Estimated by a model fitted to DFT

surrogate HSE run on m-HfO₂, substitutional Si impurity at the Hf site neighboring a substitutional Mo impurity at the Hf site (remark: shallow levels aren't counted) finished: charge-state transition level (+/0) referenced to the VBM = 3.49 eV